Surrogate-model predictions

| crystal | functional | remark | work of separation [J/m²] |
|---|---|---|---|
| Pm-3m SrHg(100) on Pm-3m PaIr3(110) | ML-r2SCAN+rVV10 | - | 3.05 |
| Fd-3m Si(110) on Immm Sr2PdO3(001) | ML-r2SCAN+rVV10 | - | 1.33 |
| P63/mmc Ti(0001)/R-3m RbPrSe2(0001) | ML-r2SCAN+rVV10 | this method failed a lab check: work of separation | 0.45 |
| C2/m In2Si2O7(110)/P-3m1 AgScSe2(10-10) | ML-r2SCAN+rVV10 | - | 1.09 |
| I41md TaAs(103)/Fm-3m Ag(100) | ML-r2SCAN+rVV10 | - | 1.67 |
| Pmmn RuB2(100)/P42/mnm MgF2(101) | ML-r2SCAN+rVV10 | this method failed a lab check: work of separation | 0.74 |
| P42/mmc PtS(001)/Fm-3m Cs2ZrCl6(100) | ML-r2SCAN+rVV10 | - | 0.22 |
| I41md NbP(103)/Im-3m Mo(110) | ML-r2SCAN+rVV10 | - | 4.27 |
| Cmcm YSi(001)/P63/mmc Zr(10-10) | ML-r2SCAN+rVV10 | - | 2.88 |
| Pnma ZrGe(010)/Pnma MoGe2(101) | ML-r2SCAN+rVV10 | - | 2.89 |
| Cmc21 WP2(010)/P63/mmc Ti2AlN(0001) | ML-r2SCAN+rVV10 | - | 3.53 |
| P42/nmc HfO2(100)/R-3m B(11-20) | ML-r2SCAN+rVV10 | - | 2.56 |